A fitted model's guesses (not simulated directly).

When C10H11N3O3 [Cc] is calculated with ML-r²SCAN+rVV10, the hole mass is 9.5 m_e.